Estimated by a model fitted to DFT

At the estimated r2SCAN+rVV10 level, Sc(0001) on V-ended VB2(0001) (aluminium diboride structure) (remark: this method has passed no lab check, and failed one on pairs that react) shows a work of separation (WoS) of 3.76 J m⁻².
At the estimated r2SCAN+rVV10 level, a P4/mmm PdHg(101)/Fm-3m KCl(100) junction (remark: this method failed a lab check: work of separation) shows a work of interfacial separation of 0.36 J m⁻².
At the estimated r2SCAN+rVV10 level, Fm-3m PtSn2(111) on P-3m1 ZrTe2(0001) shows a work of interfacial separation of 0.48 J m⁻².
According to estimated r2SCAN+rVV10, a Pnnm CrB4(001)/Pnma Ca2Ge(001) junction (remark: this method failed a lab check: work of separation) has a work of interfacial separation of 1.98 J m⁻².